# Estimates from a network trained on simulations for known or invented materials (not first-principles results)

C7H9LiO9S (P-1) was studied in ML-HSE, where its predicted band gap equals 3.7 eV. ordered MgCaSe0.5S1.5 (Pmn2_1) was studied in ML-HSE, where its predicted band gap equals 3.8 eV.